Estimated by a model fitted to DFT

SiC, Ru(i) with charge +4, 3C by ML-estimated HSE06 => energy barrier for diffusion (excluding formation) 3.56 eV